Estimated by a model fitted to DFT

C2/m NbSb2(20-1) on Pnma TiB(001); surrogate r2SCAN+rVV10; work of separation: 2.83 J/m²
Fm-3m LaH2(111) on R3m NiS(02-21); surrogate r2SCAN+rVV10; work of separation: 2.52 J/m²
RuAl(110) (Pm3̄m)/CrBr₃(0001) (R3̄) junction; surrogate r2SCAN+rVV10 (remark: this method failed a lab check: work of separation); work of separation: 0.45 J/m²
Fe(110) (Im3̄m)/Cu₃NbSe₄(110) (P4̄3m) junction; surrogate r2SCAN+rVV10 (remark: this method failed a lab check: work of separation); work of separation: 1.25 J/m²
TiO₂(100) (P4₂/mnm)/CaSe(100) (Fm3̄m) junction; surrogate r2SCAN+rVV10; work of separation: 0.39 J/m²
Hf₅Si₃(0001) (P6₃/mcm)/Cs₂S₃(110) (Cmc2₁) junction; surrogate r2SCAN+rVV10 (remark: this method failed a lab check: work of separation); work of separation: 1.57 J/m²
RhSi(100) (P2₁3)/ZnGa₂S₄(100) (I4̄) junction; surrogate r2SCAN+rVV10 (remark: this method failed a lab check: work of separation); work of separation: 0.7 J/m²
W(100) (Im3̄m)/TiIr₃(111) (Pm3̄m) junction; surrogate r2SCAN+rVV10; work of separation: 5.59 J/m²
Pt₃Ge(112) (I4/mcm)/ZnSnO₃(112̄0) (R3c) junction; surrogate r2SCAN+rVV10 (remark: this method failed a lab check: work of separation); work of separation: 1.89 J/m²
AgI(100) (F4̄3m)/LiF(100) (Fm3̄m) junction; surrogate r2SCAN+rVV10; work of separation: 0.21 J/m²
NbPd₃(101) (I4/mmm)/TaSe₃(001) (P2₁/m) junction; surrogate r2SCAN+rVV10; work of separation: 2.53 J/m²
Pm-3m YPd3(111) on Immm V3B4(001); surrogate r2SCAN+rVV10; work of separation: 3.43 J/m²
Cr(111) (Im3̄m)/Al₂O₃(0001) (R3̄c) junction; surrogate r2SCAN+rVV10 (remark: this method failed a lab check: work of separation); work of separation: 2.17 J/m²
ZnS(111)A (F4̄3m)/BaMg₂As₂(0001) (P3̄m1) junction; surrogate r2SCAN+rVV10; work of separation: 0.74 J/m²
MoN(101̄0) (P6₃mc)/NiMnSb(100) (F4̄3m) junction; surrogate r2SCAN+rVV10; work of separation: 3.2 J/m²
VH₂(110) (Fm3̄m)/PdHg(111) (P4/mmm) junction; surrogate r2SCAN+rVV10; work of separation: 2.3 J/m²
In(101) (I4/mmm)/Ag₃Sn(100) (Pmmn) junction; surrogate r2SCAN+rVV10; work of separation: 1.28 J/m²
YAg(110) (Pm3̄m)/Sn(110) (I4₁/amd) junction; surrogate r2SCAN+rVV10; work of separation: 2.03 J/m²
Mo₅Si₃(100) (I4/mcm)/SiO₂(001) (P4₁2₁2) junction; surrogate r2SCAN+rVV10 (remark: this method failed a lab check: work of separation); work of separation: 2.4 J/m²
Ti₅Te₄(110) (I4/m)/NbSb₂(201̄) (C2/m) junction; surrogate r2SCAN+rVV10; work of separation: 1.02 J/m²
CuAu(101) on Ga₂O₃(0001) (corundum structure); surrogate r2SCAN+rVV10 (remark: this method failed a lab check: a work of adhesion's change between two substrates); work of separation: 1.16 J/m²
Nb₅Te₄(110) (I4/m)/Co₂Si(100) (Pnma) junction; surrogate r2SCAN+rVV10; work of separation: 2.68 J/m²
PrMg(110) (Pm3̄m)/Mg₂NF(101) (I4₁/amd) junction; surrogate r2SCAN+rVV10 (remark: this method failed a lab check: work of separation); work of separation: 1.15 J/m²
CdS(110) (F4̄3m)/TiPtGe(110) (F4̄3m) junction; surrogate r2SCAN+rVV10; work of separation: 1.98 J/m²